Surrogate-model predictions for real and hypothetical materials.

We ran ML-r²SCAN+rVV10 on NiPd$_2$ (R$\bar{3}$m) and found that its shear modulus is 68 GPa.
When the (101) surface of K$_4$PtO$_4$ (P2$_1$/c) (from the bulk band edges) is calculated with ML-r²SCAN+rVV10, the valence band maximum below the vacuum level is 2.56 eV.
We ran ML-DFT-r2SCAN on amorphous hafnium strontium silicon oxide (Hf$_{0.83}$Sr$_{0.1}$Si$_{0.07}$O$_{1.9}$) (remark: a learned potential made the glass) and found that its total dielectric constant (electronic + ionic) is 16.9.
When the (10$\bar{1}$2) surface of Ti$_3$Re$_2$GeC$_4$ (P6$_3$/mmc) is calculated with ML-DFT-r2SCAN, the work function φ is 4.19 eV.
When Sn$_4$RbF$_{10}$ (R$\bar{3}$m) is calculated with ML-DFT-r2SCAN, the heat of formation is -2.50 eV atom⁻¹.
When PdLuF$_4$ (P$\bar{3}$) (temperature: 300) is calculated with ML-DFT-r2SCAN, the average LTC at 300 K excluding isotope scattering, from r2SCAN Boltzmann transport calculations is 2.18 W/(m K).
We ran ML-r²SCAN+rVV10 on Pnma SrCO$_3$ (001)/F$\bar{4}$3m ScPdSb (100) (remark: this method failed a lab check) and found that its separation work is 0.68 J m⁻².
We ran ML-r²SCAN+rVV10 with HSE06 band edges on P6$_3$/mmc MnBi (10$\bar{1}$0) on P2$_1$/m ZrSe$_3$ (001) (remark: this method failed a lab check) and found that its n-type SBH is 0.25 eV.